At the ML-r2SCAN+rVV10 level, the Al(111)/Li3PO4(110) interface (remark: this method failed a lab check) shows a work of separation (WoS) of 0.4 J m-2.
At the ML-r2SCAN meta-GGA level, Hf10Al2Ge3N5 [P63/mmc] shows a bulk modulus B of 178 GPa.